Machine-learning estimates for materials that may not exist (not simulated directly).

We ran ML-r2SCAN+rVV10 on TcMoPb3Br13 in C2/m and found that its phonon contribution to the Helmholtz free energy (T = 1000 K) is -546 meV/atom.

When CoFe7 in Im-3m is calculated with ML-r²SCAN, the phonon contribution to the Helmholtz free energy (T = 1000 K) is -303 meV/atom.

We ran ML-r2SCAN+U on HfMn2Sr3O9 in P63/mmc and found that its phonon contribution to the Helmholtz free energy (T = 1000 K) is -237 meV/atom.

We ran ML-r²SCAN on RhYO3 in R3c and found that its phonon contribution to the Helmholtz free energy (T = 1000 K) is -214 meV/atom.

When rubidium molybdate in Fd-3m is calculated with ML-r²SCAN, the phonon contribution to the Helmholtz free energy (T = 1000 K) is -352 meV/atom.

We ran ML-r²SCAN on OsCa2O4 in Pbam and found that its phonon contribution to the Helmholtz free energy (T = 1000 K) is -220 meV/atom.

We ran ML-r²SCAN on NbGaMg2O6 in I4/m and found that its phonon contribution to the Helmholtz free energy (T = 1000 K) is -188 meV/atom.

When Mg2GeSe4 in I-42m is calculated with ML-r²SCAN, the phonon contribution to the Helmholtz free energy (T = 1000 K) is -406 meV/atom.

We ran ML-r²SCAN on HgCd3O4 in Pmn21 and found that its phonon contribution to the Helmholtz free energy (T = 1000 K) is -363 meV/atom.

We ran ML-r2SCAN+rVV10 on SrLa2Te4 in Fd-3m and found that its phonon contribution to the Helmholtz free energy (T = 1000 K) is -556 meV/atom.

When Rb2CO3 in C2/c is calculated with ML-r²SCAN, the phonon contribution to the Helmholtz free energy (T = 1000 K) is -297 meV/atom.

We ran ML-r²SCAN on Fe2SrP2 in I4/mmm and found that its phonon contribution to the Helmholtz free energy (T = 1000 K) is -337 meV/atom.

When Cs4Rb6Sn5Br12Cl18 in P4mm is calculated with ML-r2SCAN+rVV10, the phonon contribution to the Helmholtz free energy (T = 1000 K) is -510 meV/atom.

We ran ML-r2SCAN+U on Sc2Fe2TeWO12 in Pmm2 and found that its phonon contribution to the Helmholtz free energy (T = 1000 K) is -189 meV/atom.

We ran ML-r2SCAN+U+rVV10 on ferric oxychloride in Pmmn and found that its phonon contribution to the Helmholtz free energy (T = 1000 K) is -270 meV/atom.

When SnMn2Ba3O9 in P63/mmc is calculated with ML-r2SCAN+U, the phonon contribution to the Helmholtz free energy (T = 1000 K) is -246 meV/atom.